Approximate values from a learned model (not calculations).

Formula	Space group	Method	Result
ScLaC2(103)	Pnma	ML-r²SCAN	work function Φ 2.7 eV
AcCl3	C2/m	ML-r²SCAN+U+rVV10 and HSE06	static k value 8